| Compound | Space group | Theory | Remark | Result |
|---|---|---|---|---|
| P-3m1 Hf2N2S(0001) on C2/c Lu2SiO5(10-1) | - | ML-r2SCAN+rVV10 with HSE06 band edges | - | ΔEv (Hf2N2S relative to Lu2SiO5) 2.56 eV |
| MgTe/In0.375Al0.5Ga0.125As heterostructure (substrate: In0.875Al0.125As(001)) | - | ML-HSE06+SOC | this method failed a lab check | ΔEc (In0.375Al0.5Ga0.125As relative to MgTe) -1.09 eV |
| YMnSe3 | Pnma, orthorhombic | ML-r²SCAN | - | plasma energy 1.28 eV |
| Ti2AlC(0001) [P6_3/mmc]/CdSe(110) [F-43m] interface | - | ML-r2SCAN+rVV10 | this method failed a lab check | work of separation per unit area 2.65 J/m² |